Q: What does ML-DFT (r2SCAN) give for a CuOSeY(102) slab [P4/nmm] (from the bulk band edges)?
A: The E_vac − E_VBM is 4.29 eV.

Q: What does ML-hybrid DFT (HSE06) give for the (010) surface of Li3Ti3NiSbO10 [Fdd2] (from the bulk band edges)?
A: The E_vac − E_VBM is 6.14 eV.

Q: What does ML-r²SCAN+rVV10 give for a ClISn(013) slab [Pnma] (from the bulk band edges)?
A: The E_vac − E_VBM is 6.28 eV.

Task: estimate the ML-hybrid DFT (HSE06) result for the (323) surface of CsMn5H2F10 [P1] (from the bulk band edges).
Answer: E_vac − E_VBM 5.73 eV